Estimated by a model fitted to DFT

With ML-estimated r2SCAN+rVV10, we obtain for R-3m PdCoO2(01-15) on Fm-3m Pd(100) an interfacial work of separation of 2.82 J/m^2. With ML-estimated r2SCAN+rVV10, we obtain for P6/mmm ScB2(10-11) on Pm-3m NbIr3(110) an interfacial work of separation of 4.62 J/m^2. With ML-estimated r2SCAN+rVV10, we obtain for a film of cubic SrF<sub>2</sub>(110) on sulvanite-type Cu<sub>3</sub>TaTe<sub>4</sub>(110) an interfacial work of separation of 0.47 J/m^2. Calculations on Pm-3m NdZn(110) on Ia-3 Lu2O3(110) with ML-estimated r2SCAN+rVV10 (remark: this method failed a lab check: work of separation) yield an interfacial work of separation of 1.64 J/m^2. With ML-estimated r2SCAN+rVV10, we obtain for a film of cubic LaPd<sub>3</sub>(100) on monoclinic MoO<sub>2</sub>(010) an interfacial work of separation of 2 J/m^2. Calculations on a film of B2 SmRh(110) on tetragonal V<sub>8</sub>N(100) with ML-estimated r2SCAN+rVV10 yield an interfacial work of separation of 3.76 J/m^2. Calculations on Fm-3m ScSe(100) on P63mc PbI2(0001) [4H polytype] with ML-estimated r2SCAN+rVV10 (remark: this method failed a lab check: work of separation) yield an interfacial work of separation of 0.36 J/m^2. With ML-estimated r2SCAN+rVV10, we obtain for a film of trigonal SrSb<sub>2</sub>O<sub>6</sub>(11-20) on orthorhombic PbO(100) an interfacial work of separation of 0.47 J/m^2. With ML-estimated r2SCAN+rVV10, we obtain for a film of TiO<sub>2</sub>(100) [P4<sub>2</sub>/mnm] on cubic NaF(100) an interfacial work of separation of 0.21 J/m^2. With ML-estimated r2SCAN+rVV10, we obtain for a film of hexagonal Dy(10-10) on TiSi<sub>2</sub>(010) [Cmcm] an interfacial work of separation of 3.39 J/m^2. Calculations on C2/m Al2O3(100) on Fm-3m SnTe(100) with ML-estimated r2SCAN+rVV10 yield an interfacial work of separation of 0.31 J/m^2. Calculations on a film of pyrite-type PdSb<sub>2</sub>(111) on apatite Ca<sub>5</sub>P<sub>3</sub>O<sub>12</sub>F(0001) with ML-estimated r2SCAN+rVV10 (remark: this method failed a lab check: work of separation) yield an interfacial work of separation of 0.73 J/m^2.